# A fitted model's guesses for known or invented materials (not calculations)

Within ML-HSE06, monoclinic SrPt(PO4)2 in #15 is found to have an electronic permittivity of 3.33.